YBS$_3$O$_{12}$ (C2/c), silver replacing oxygen (Ag$_{O}$), defect formation energy minimized over growth conditions by ML-r2SCAN with HSE06 band edges (remark: further charges may be stable) → defect formation enthalpy with the Fermi energy at midgap 2.88 eV
Cd$_2$MgAs$_2$ (Ibca), magnesium self-interstitial (Mg$_{i}$), defect formation energy minimized over growth conditions by ML-r2SCAN+rVV10 with HSE06 band edges (remark: further charges may be stable) → defect formation enthalpy with the Fermi energy at midgap 0.89 eV
BeS (P63mc), interstitial S, in the growth that favours it most by ML-r2SCAN with HSE06 band edges (remark: further charges may be stable) → defect formation enthalpy with the Fermi energy at midgap 4.16 eV
Ga3FeP4 (P-43m), Mn on Fe's site by an ML model of the study of a defect (r2SCAN, against HSE06's band edges) (remark: further charges may be stable) → defect formation energy at mid-gap under the most favorable growth conditions 0.20 eV
CdAg$_2$SiSe$_2$S$_2$ (C2), nitrogen replacing silicon (N$_{Si}$) by an ML model of the study of a defect (r2SCAN, against HSE06's band edges) (remark: further charges may be stable) → defect formation energy at mid-gap under the most favorable growth conditions 3.95 eV
Al$_2$Sr$_3$As$_4$ (C2/c), yttrium replacing strontium (Y$_{Sr}$), defect formation energy minimized over growth conditions by ML-r2SCAN+rVV10 with HSE06 band edges (remark: further charges may be stable) → defect formation enthalpy with the Fermi energy at midgap 0.71 eV
SnGe$_2$O$_6$ (C2/c), beryllium at an interstitial site (Be$_{i}$) by an ML model of the study of a defect (r2SCAN, against HSE06's band edges) (remark: further charges may be stable) → defect formation energy at mid-gap under the most favorable growth conditions -0.91 eV
Sr$_3$GeO$_5$ (P4/ncc), iron replacing germanium (Fe$_{Ge}$), defect formation energy minimized over growth conditions by ML-r2SCAN with HSE06 band edges (remark: further charges may be stable) → defect formation enthalpy with the Fermi energy at midgap -0.34 eV
Ac$_3$YK$_4$O$_8$ (R$\bar{3}$m), vacant potassium site (Va$_{K}$), defect formation energy minimized over growth conditions by ML-r2SCAN with HSE06 band edges (remark: further charges may be stable) → defect formation enthalpy with the Fermi energy at midgap -0.25 eV
K2LiInAs2 (Cmce), interstitial H, in the growth that favours it most by ML-r2SCAN+rVV10 with HSE06 band edges (remark: further charges may be stable) → defect formation enthalpy with the Fermi energy at midgap 1.36 eV
NaHf2(AsO4)3 (R-3c), Na on Hf's site, in the growth that favours it most by ML-r2SCAN with HSE06 band edges (remark: further charges may be stable) → defect formation enthalpy with the Fermi energy at midgap 3.37 eV
Ti2Ni2GaSb (I-42d), Te on Sb's site, in the growth that favours it most by ML-r2SCAN with HSE06 band edges (remark: further charges may be stable) → defect formation enthalpy with the Fermi energy at midgap -0.05 eV
B$_4$C (boron carbide) (Cm), selenium at an interstitial site (Se$_{i}$) by an ML model of the study of a defect (r2SCAN, against HSE06's band edges) (remark: further charges may be stable) → defect formation energy at mid-gap under the most favorable growth conditions 8.67 eV
Al2Te5 (C2/c), Al vacancy, in the growth that favours it most by ML-r2SCAN with HSE06 band edges (remark: further charges may be stable) → defect formation enthalpy with the Fermi energy at midgap 0.75 eV
La3LuO6 (Ia-3), O vacancy, in the growth that favours it most by ML-r2SCAN with HSE06 band edges (remark: further charges may be stable) → defect formation enthalpy with the Fermi energy at midgap -1.77 eV
CdAs$_2$ (cadmium diarsenide) (I4$_1$22), sulfur replacing arsenic (S$_{As}$), defect formation energy minimized over growth conditions by ML-r2SCAN+rVV10 with HSE06 band edges (remark: further charges may be stable) → defect formation enthalpy with the Fermi energy at midgap 0.89 eV
Ga$_2$Ag$_2$Te$_3$S (C2), tin replacing sulfur (Sn$_{S}$) by an ML model of the study of a defect (r2SCAN+rVV10, against HSE06's band edges) (remark: further charges may be stable) → defect formation energy at mid-gap under the most favorable growth conditions 1.55 eV
SnMgNa$_2$Te$_4$ (I$\bar{4}$2m), sodium-on-magnesium antisite defect (Na$_{Mg}$), defect formation energy minimized over growth conditions by ML-r2SCAN+rVV10 with HSE06 band edges (remark: further charges may be stable) → defect formation enthalpy with the Fermi energy at midgap 0.54 eV
CdTe (cadmium telluride) (P6$_3$mc), beryllium at an interstitial site (Be$_{i}$) by an ML model of the study of a defect (r2SCAN, against HSE06's band edges) (remark: further charges may be stable) → defect formation energy at mid-gap under the most favorable growth conditions 1.69 eV
MgAg$_2$GeTe$_4$ (I$\bar{4}$2m), hydrogen at an interstitial site (H$_{i}$) by an ML model of the study of a defect (r2SCAN+rVV10, against HSE06's band edges) (remark: further charges may be stable) → defect formation energy at mid-gap under the most favorable growth conditions 1.61 eV
CuBS2 (P-4m2), S vacancy, in the growth that favours it most by ML-r2SCAN+rVV10 with HSE06 band edges (remark: further charges may be stable) → defect formation enthalpy with the Fermi energy at midgap 2.09 eV
CaAl$_2$O$_7$B$_2$ (R$\bar{3}$c), fluorine replacing oxygen (F$_{O}$), defect formation energy minimized over growth conditions by ML-r2SCAN with HSE06 band edges (remark: further charges may be stable) → defect formation enthalpy with the Fermi energy at midgap 0.80 eV
norsethite barium magnesium carbonate (R$\bar{3}$c), nickel replacing magnesium (Ni$_{Mg}$), defect formation energy minimized over growth conditions by ML-r2SCAN with HSE06 band edges (remark: further charges may be stable) → defect formation enthalpy with the Fermi energy at midgap 0.18 eV
Zn2ZrO4 (I-42d), interstitial Zn, in the growth that favours it most by ML-r2SCAN with HSE06 band edges (remark: further charges may be stable) → defect formation enthalpy with the Fermi energy at midgap 0.27 eV